formula; method; remark; threshold shift [V]
(Al,Sc)Ox-inserted amorphous SiO2/HfO2 (inserted cations: 75% Al, 25% Sc); ML-r2SCAN meta-GGA; "a learned potential made the glass; this method failed a lab check; the HfO2 is largely crystalline"; 0.070
amorphous SiO2/HfO2 with an oxide layer of 75% Te and 25% Bi; ML-r2SCAN meta-GGA; "a learned potential made the glass; this method failed a lab check; the HfO2 is largely crystalline"; -0.816
(Pm,Ba)Ox-inserted amorphous SiO2/HfO2 (inserted cations: 75% Pm, 25% Ba); ML-r2SCAN meta-GGA; "a learned potential made the glass; this method failed a lab check; the HfO2 is largely crystalline"; -0.825
(Na,Sn)Ox-inserted amorphous SiO2/HfO2 (inserted cations: 50% Na, 50% Sn); ML-r2SCAN meta-GGA; "a learned potential made the glass; this method failed a lab check; the HfO2 is largely crystalline"; -0.837